{"compound": "IrGa₄Al", "space_group": "I4/mcm, #140", "method": "ML-DFT-r2SCAN", "phonon-limited resistivity at 300 K [μΩ cm]": 79}
{"compound": "Ta2CuSi", "space_group": "Amm2", "method": "ML-DFT-r2SCAN", "phonon-limited resistivity at 300 K [μΩ cm]": 23}
{"compound": "Zr₂NbBi", "space_group": "P6₃/mmc, #194", "method": "ML-DFT-PBEsol", "phonon-limited resistivity at 300 K [μΩ cm]": 45}
{"compound": "CeNiB₁₂", "space_group": "F4̄3m, #216", "method": "ML-DFT-PBEsol", "phonon-limited resistivity at 300 K [μΩ cm]": 30}
{"compound": "CaWN₂", "space_group": "R3̄m, #166", "method": "ML-DFT-r2SCAN", "phonon-limited resistivity at 300 K [μΩ cm]": 65}
{"compound": "Sr₆Hf₈Al₁₀Ag₅", "space_group": "P4/nmm, #129", "method": "ML-DFT-r2SCAN", "phonon-limited resistivity at 300 K [μΩ cm]": 74}
{"compound": "Mn₃Al₃In₃Au", "space_group": "P2₁/m, #11", "method": "ML-DFT-PBEsol", "phonon-limited resistivity at 300 K [μΩ cm]": 55}
{"compound": "InCo₄Os₄Au₂", "space_group": "C2/m, #12", "method": "ML-DFT-PBEsol", "phonon-limited resistivity at 300 K [μΩ cm]": 44}